Formula, Symmetry, Method, Result
triclinic La4Ti2Ga2Co2SbRu3, "P-1, triclinic", ML-r2SCAN, reflectivity (650 nm) 52.8 %
monoclinic PaNaI6, "C2/m, monoclinic", ML-r²SCAN+rVV10, predicted lowest direct bandgap 1.50 eV
tetragonal AlZn4Cu, "I4/mcm, tetragonal", ML-r2SCAN, "ε″ (interband, 1 eV) 60"
hexagonal Ta4SC3, "P6_3/mmc, hexagonal", ML-r2SCAN, "ε″ (interband, 3 eV) 10.3"